Properties predicted by machine learning for possibly hypothetical materials.

* ordered Nb<sub>0.5</sub>Ta<sub>0.5</sub>C(01-18) slab in R-3m: ML-RPBE N adsorption energy (RPBE) 0.12 eV
* Y<sub>2</sub>CrSn<sub>4</sub>PW(013) slab in Amm2: an ML model of the study of adsorption in HSE06 (starting from r2SCAN's structures) E<sub>ads</sub>(Cl) from HSE06 -2.01 eV
* TlLiHfS<sub>3</sub>(51-2) slab in Cm: ML-RPBE O adsorption energy (RPBE) 0.99 eV
* La<sub>5</sub>Pt<sub>2</sub>In<sub>4</sub>(201) slab in Pbam: an ML model of the study of adsorption in HSE06+D4 (starting from r2SCAN's structures) CO adsorption energy (HSE06+D4) -1.89 eV
* YSrAs(001) slab in I4/mmm: an ML model of the study of adsorption in HSE06 (starting from r2SCAN's structures) adsorption energy E<sub>ads</sub> of CO calculated with the HSE06 hybrid functional -1.12 eV
* BaSi<sub>8</sub>Sb<sub>3</sub>(51-1) slab in C2/m: ML-RPBE N adsorption energy (RPBE) -0.54 eV
* HfMoC<sub>2</sub>(001) slab in Pmmn: ML-DFT-r2SCAN E<sub>ad</sub> of O using r²SCAN -0.50 eV
* Al6Ge5 in Ibam, (010) surface: ML-RPBE ΔE<sub>ads</sub>(NH) at the RPBE level -0.53 eV
* Zr<sub>4</sub>Si<sub>4</sub>Sb<sub>3</sub>As(001) slab in P4mm: ML-RPBE H adsorption energy (RPBE) -0.05 eV
* Hf<sub>3</sub>As<sub>3</sub>Te(100) slab in I-43m: ML-RPBE N adsorption energy (RPBE) 0.12 eV
* CuHfO<sub>3</sub>(0001) slab in R-3c: an ML model of the study of adsorption in HSE06+D4 (starting from r2SCAN's structures) F adsorption energy (HSE06+D4) 0.88 eV
* HfCrB<sub>4</sub>(010) slab in Pbam: ML-RPBE H adsorption energy (RPBE) -0.91 eV